Values estimated by a neural network (not simulated directly).

We ran ML-DFT-r2SCAN on YAgSn2S4 (#10) and found that its r2SCAN gap without the coupling is 0.69 eV.

When Ba3CaPt4O12 (#2) is calculated with ML-DFT-r2SCAN, the r2SCAN gap without the coupling is 1.86 eV.

When Gd2O2(O2) (#12) is calculated with ML-DFT-r2SCAN, the r2SCAN gap without the coupling is 4.03 eV.

We ran ML-DFT-r2SCAN on La3InTe6 (#58) and found that its r2SCAN gap without the coupling is 0.40 eV.